Learned estimates of DFT results:

When RuSiP3 (No. 62) is calculated with ML-r2SCAN+SOC, the SOC-corrected r2SCAN band gap is 0.41 eV.